Approximate values: calculated results with some random noise added.

Here the valence band offset ΔEv (positive if lower in GaAs0.1875Sb0.8125) for the Ga0.5625Al0.4375Sb–GaSb0.8125As0.1875 heterointerface, (001) orientation, at the in-plane lattice constant of InAs is given by approximate HSE06 with spin–orbit coupling as about 0.01 eV.
Evaluating the valence band offset ΔEv (positive if lower in InAs0.4375Sb0.5625) for the Ga0.1875In0.8125Sb–InSb0.5625As0.4375 heterointerface, (001) orientation, at the in-plane lattice constant of InAs0.4375Sb0.5625 (remark: a layer has next to no gap) with approximate HSE06 with spin–orbit coupling gives about 0.48 eV.
[approximate HSE06 with spin–orbit coupling] The valence band offset ΔEv (positive if lower in Cd0.1875Mg0.8125S) for Zn0.6875Cd0.3125S0.4375Se0.5625/Cd0.1875Mg0.8125S on GaAs(001) is about 1.19 eV.
For the Al0.125Ga0.875As0.8125P0.1875–AlP0.1875As0.8125 heterointerface, (001) orientation, at the in-plane lattice constant of GaAs, we find the approximate HSE06 with spin–orbit coupling valence band offset ΔEv (positive if lower in AlAs0.8125P0.1875) to be about 0.6 eV.
Approximate HSE06 with spin–orbit coupling puts the valence band offset ΔEv (positive if lower in Zn0.5Cd0.125Mg0.375Se) for the MgSe0.5625S0.4375–Zn0.5Cd0.125Mg0.375Se heterointerface, (001) orientation, at the in-plane lattice constant of InP at about -0.76 eV.
Property: valence band offset ΔEv (positive if lower in In0.75Al0.25P); system: the InP0.3125As0.6875–Al0.25In0.75P heterointerface, (001) orientation, at the in-plane lattice constant of InP; approximate HSE06 with spin–orbit coupling value: about 0.56 eV.
The approximate HSE06 with spin–orbit coupling valence band offset ΔEv (positive if lower in Si0.1875Ge0.8125) for Si0.3125Ge0.6875/Si0.1875Ge0.8125 on Ge(001) is about -0.1 eV.
Turning to the InSb0.125As0.875–Al0.375In0.625As heterointerface, (001) orientation, at the in-plane lattice constant of InAs0.625P0.375, the approximate HSE06 with spin–orbit coupling valence band offset ΔEv (positive if lower in In0.625Al0.375As) amounts to about 0.4 eV.
For the valence band offset ΔEv (positive if lower in InSb) for InP0.125Sb0.875/InSb on InSb(001) (remark: a layer has next to no gap), the approximate HSE06 with spin–orbit coupling value is about 0.0 eV.
[approximate HSE06 with spin–orbit coupling] The valence band offset ΔEv (positive if lower in Al0.5625Ga0.4375As0.125Sb0.875) for the indium arsenide–Al0.5625Ga0.4375As0.125Sb0.875 heterointerface, (110) orientation, at the in-plane lattice constant of InAs is -0.4 eV.
The approximate HSE06 with spin–orbit coupling prediction for the valence band offset ΔEv (positive if lower in ZnSe) of the Cd0.6875Zn0.3125S–zinc selenide heterointerface, (001) orientation, at the in-plane lattice constant of GaAs is -0.9 eV.
[approximate HSE06 with spin–orbit coupling] The valence band offset ΔEv (positive if lower in Zn0.875Cd0.125S0.1875Se0.8125) for the zinc selenide–Zn0.875Cd0.125S0.1875Se0.8125 heterointerface, (001) orientation, at the in-plane lattice constant of ZnSe is 0.1 eV.
Note on In0.5625Al0.4375As/In0.1875Ga0.8125As0.625Sb0.375 on InP(001): valence band offset ΔEv (positive if lower in In0.1875Ga0.8125As0.625Sb0.375) with approximate HSE06 with spin–orbit coupling is -0.49 eV.
Method: approximate HSE06 with spin–orbit coupling; property: valence band offset ΔEv (positive if lower in Si0.96875Ge0.03125); structure: Si0.78125Ge0.21875/Si0.96875Ge0.03125 on Si0.9375Ge0.0625(001); value: about 0.14 eV.
Based on approximate HSE06 with spin–orbit coupling, the valence band offset ΔEv (positive if lower in In0.6875Ga0.3125As) for the Cd0.4375Mg0.5625S0.4375Se0.5625–Ga0.3125In0.6875As heterointerface, (110) orientation, at the in-plane lattice constant of Cd0.125Mg0.875Se is estimated at about -1.63 eV.
The approximate HSE06 with spin–orbit coupling number for the valence band offset ΔEv (positive if lower in In0.1875Al0.8125As0.125Sb0.875) of the gallium antimonide–In0.1875Al0.8125As0.125Sb0.875 heterointerface, (110) orientation, at the in-plane lattice constant of AlAs0.1875Sb0.8125 is 0.30 eV.
For In0.5Ga0.5As0.375P0.625/GaAs on GaAs(001), the approximate HSE06 with spin–orbit coupling valence band offset ΔEv (positive if lower in GaAs) is -0.27 eV.
The valence band offset ΔEv (positive if lower in GaAs0.5625Sb0.4375) for the Al0.75Ga0.25As0.625Sb0.375–GaSb0.4375As0.5625 heterointerface, (001) orientation, at the in-plane lattice constant of InP, according to approximate HSE06 with spin–orbit coupling, is -0.21 eV.
